Estimates for ideal, clean interfaces

{"formula": "V₃Sb(111)/Ga(001)", "xc": "surrogate r2SCAN+rVV10", "separation work [J m⁻²]": 3.21}
{"formula": "Re(10-10)/Co₂MnGa(110)", "xc": "surrogate r2SCAN+rVV10", "separation work [J m⁻²]": 4.81}
{"formula": "Pt₂Si(100)/Sb₂Se₃(100)", "xc": "surrogate r2SCAN+rVV10", "remark": "this method failed a lab check: work of separation", "separation work [J m⁻²]": 0.96}
{"formula": "Gd₂BiO₂(001)/TiAl₃(001)", "xc": "surrogate r2SCAN+rVV10", "separation work [J m⁻²]": 3.06}
{"formula": "TiN(100)/MgTa₂O₆(100)", "xc": "surrogate r2SCAN+rVV10", "remark": "this method failed a lab check: work of separation", "separation work [J m⁻²]": 0.96}
{"formula": "GdNbO₄(010)/RbErO₂(10-14)", "xc": "surrogate r2SCAN+rVV10", "separation work [J m⁻²]": 0.93}
{"formula": "I4/mcm Mo2B(211) on Pm-3m YbHg(110)", "xc": "surrogate r2SCAN+rVV10", "separation work [J m⁻²]": 2.72}
{"formula": "P21/m MoTe2(001) on Fm-3m DyH2(110)", "xc": "surrogate r2SCAN+rVV10", "separation work [J m⁻²]": 0.98}
{"formula": "Pc Ag2ZnSiO4(010) on Cm InGa3N4(010) [wurtzite (11-20)]", "xc": "surrogate r2SCAN+rVV10", "separation work [J m⁻²]": 1.33}
{"formula": "Cmcm Hf3AlN(001) on P6/mmm HfB2(10-11)", "xc": "surrogate r2SCAN+rVV10", "separation work [J m⁻²]": 3.21}
{"formula": "HoTl(111)/TiSb₂(112)", "xc": "surrogate r2SCAN+rVV10", "separation work [J m⁻²]": 2.35}
{"formula": "Hf₃AlN(001)/Re(0001)", "xc": "surrogate r2SCAN+rVV10", "separation work [J m⁻²]": 4.24}
{"formula": "WTe₂(001)/Bi(01-12)", "xc": "surrogate r2SCAN+rVV10", "separation work [J m⁻²]": 0.28}
{"formula": "NbGa₃(101)/Fe₃Si(100)", "xc": "surrogate r2SCAN+rVV10", "separation work [J m⁻²]": 3.75}
{"formula": "Cu₃Ge(100)/AcCl₃(10-10)", "xc": "surrogate r2SCAN+rVV10", "remark": "this method failed a lab check: work of separation", "separation work [J m⁻²]": 0.33}
{"formula": "Pnma PbBr2(001) on R-3m Ba2PCl(0001)", "xc": "surrogate r2SCAN+rVV10", "separation work [J m⁻²]": 0.48}
{"formula": "fcc Co(100)/ZrSe₃(001)", "xc": "surrogate r2SCAN+rVV10", "remark": "this method failed a lab check: work of separation", "separation work [J m⁻²]": 1.62}
{"formula": "I-42d CdSnAs2(110) on F-43m ScNiBi(110)", "xc": "surrogate r2SCAN+rVV10", "separation work [J m⁻²]": 1.91}
{"formula": "Fddd TiSi2(111) on P63/mcm Hf5Si3(10-11)", "xc": "surrogate r2SCAN+rVV10", "separation work [J m⁻²]": 3.46}
{"formula": "YCo₅(10-10)/Ca₂Sn(001)", "xc": "surrogate r2SCAN+rVV10", "remark": "this method failed a lab check: work of separation", "separation work [J m⁻²]": 2.64}
{"formula": "CuAl₂(110)/SiO₂(101) [I-42d]", "xc": "surrogate r2SCAN+rVV10", "remark": "this method failed a lab check: work of separation", "separation work [J m⁻²]": 2.3}
{"formula": "FePt(100)/Si₃Ge(112) [diamond structure (110)]", "xc": "surrogate r2SCAN+rVV10", "remark": "this method failed a lab check: work of separation", "separation work [J m⁻²]": 3.59}
{"formula": "NbAu₂(10-11)/GaAs(110)", "xc": "surrogate r2SCAN+rVV10", "remark": "this method failed a lab check: work of separation", "separation work [J m⁻²]": 1.71}
{"formula": "TaB₂(0001)/Tc(10-10)", "xc": "surrogate r2SCAN+rVV10", "separation work [J m⁻²]": 5.52}
{"formula": "PaIr₃(111)/Ti₂GaN(0001)", "xc": "surrogate r2SCAN+rVV10", "separation work [J m⁻²]": 5.79}
{"formula": "P63/mmc Sm(0001) on Fm-3m VH2(111)", "xc": "surrogate r2SCAN+rVV10", "separation work [J m⁻²]": 2.27}
{"formula": "LaRh(001)/AgLaOS(001)", "xc": "surrogate r2SCAN+rVV10", "remark": "this method failed a lab check: work of separation", "separation work [J m⁻²]": 2.25}
{"formula": "Ho₂O₂Se(0001)/tetragonal GeO₂(101)", "xc": "surrogate r2SCAN+rVV10", "separation work [J m⁻²]": 1.52}
{"formula": "Li₂CeN₂(0001)/tetragonal ZrO₂(101)", "xc": "surrogate r2SCAN+rVV10", "separation work [J m⁻²]": 1.29}
{"formula": "SrMg(100)/CoGe(110)", "xc": "surrogate r2SCAN+rVV10", "separation work [J m⁻²]": 2.46}
{"formula": "Ni₅Ge₃(110)/WC(10-11)", "xc": "surrogate r2SCAN+rVV10", "separation work [J m⁻²]": 3.79}
{"formula": "AuSn(0001)/hexagonal CdS(0001)B", "xc": "surrogate r2SCAN+rVV10", "remark": "this method failed a lab check: work of separation", "separation work [J m⁻²]": 1.19}